Rough figures, taken from calculations and perturbed at random.

The E_bind (positive if bound) for neutral pair from neutral constituents that approximate HSE06 assigns to Al on In's site next to N on O's site in bixbyite In2O3 (Ia-3) is -0.1 eV.
Applied to a Cl(O)-Va(O) pair in cuprite cuprous oxide, approximate HSE06 gives the E_bind (positive if bound) for neutral pair from neutral constituents as 0.6 eV.
Within the approximate HSE06 approximation, the E_bind (positive if bound) for neutral pair from neutral constituents for a B(Ge)-N(Ge) pair in diamond-cubic germanium (Fd-3m) takes the value about 0.50 eV.
The E_bind (positive if bound) for neutral pair from neutral constituents that approximate HSE06 assigns to an Y(Zr)-H(i) pair in zircon (ZrSiO4) is about 5.8 eV.
System: Mg on B's site next to Mg on B's site in h-BN (P63/mmc) (remark: Mg_B–Mg_B can rearrange into a lower defect); functional: approximate HSE06; E_bind (positive if bound) for neutral pair from neutral constituents: about 2.5 eV.
When a S(O)-Zr(Si) pair in alpha-quartz silica (P3221) is treated with approximate HSE06, the E_bind (positive if bound) for neutral pair from neutral constituents is 0.1 eV.
Our approximate HSE06 estimate of the E_bind (positive if bound) for neutral pair from neutral constituents for a C(S)-Va(W) pair in tungstenite (tungsten disulfide) (P63/mmc) is about 1.9 eV.
For the E_bind (positive if bound) for neutral pair from neutral constituents for a Se(P)-Si(In) pair in cubic indium phosphide (F-43m), the approximate HSE06 value is about -0.32 eV.
